Rough figures, taken from calculations and perturbed at random.

This section concerns the Se dopant occupying Si site 2 in plane 1 of an amorphous Ti0.50Si0.50 contact to Si (2 Ti and 3 Si nearest neighbors, sample 13), whose shift of the electron barrier in approximate HSE06+SOC is -0.14 eV.
The shift of the electron barrier obtained with approximate r2SCAN (VASP, relaxed) for a-Ti0.50Si0.50/Si (contact sample 14, dopant: B_Si, plane 2, site 1, NN: 4 Si) is 0.13 eV.
The approximate r2SCAN (VASP, relaxed, force limit: 0.01) prediction for the shift of the electron barrier of Al for Si in plane 4 (site 1, with 4 Si as neighbours) at a contact of amorphous Ti0.50Si0.50 on Si, sample 11 is 0.52 eV.
In this work, the shift of the electron barrier for S for Si in plane 3 (site 3, with 4 Si as neighbours) at a contact of amorphous Hf0.50Si0.50 on Si, sample 4 at the approximate HSE06+SOC level is -0.51 eV.
Approximate HSE06+SOC | a-Pt0.50Si0.50/Si (contact sample 4, dopant: As_Si, plane 2, site 1, NN: 4 Si) | shift of the electron barrier | -0.38 eV
The shift of the electron barrier obtained with approximate r2SCAN (Ansatz, on VASP's structure) for Sn for Ge in plane 1 (site 4, with 2 Ti and 2 Si as neighbours) at a contact of amorphous Ti0.50(Si,Ge)0.50 on Si0.5Ge0.5, wide sample 5 is -0.13 eV.
The short answer is that the approximate r2SCAN (VASP, relaxed, k points: 4) shift of the electron barrier for Al for Ge in plane 5 (site 3, with 3 Ge and 1 Si as neighbours) at a contact of amorphous Ti0.50(Si,Ge)0.50 on Si0.5Ge0.5, sample 9 is 1.0 eV.
